ML-HSE predicts that C6H8Cl2O4Pb2 in P21/c has an estimated energy gap of 4.89 eV.
ML-HSE predicts that C6H6N6S3 in P2_1/m has an estimated energy gap of 3.53 eV.
ML-HSE predicts that CsNpO3Cl in P21/m has an estimated energy gap of 3.25 eV.
ML-DD-r2SCANH predicts that Rb9As2PO12 in P2_1 has an estimated energy gap of 6.90 eV.
ML-HSE predicts that SbS24I3 in R3m has an estimated energy gap of 2.87 eV.
ML-HSE gives Tl3Ac2AmS6 in C2/m an estimated energy gap of 1.66 eV.
ML-HSE predicts that sodium dimolybdate in C2/m has an estimated energy gap of 4.97 eV.
ML-HSE predicts that Ni2Pt2Ca3Al in P63/mmc has an estimated energy gap of 0.00 eV.
ML-HSE gives Na15Ta16O48 in C2 an estimated energy gap of 0.27 eV.
ML-DD-RSH-CAM with spin-orbit coupling predicts that BaAu2SiSe4 in I222 has an estimated energy gap of 1.70 eV.
ML-HSE predicts that Sc6Se3S4 in P1 has an estimated energy gap of 0.00 eV.
ML-HSE predicts that KGaSi3O8 feldspar in P-1 has an estimated energy gap of 6.43 eV.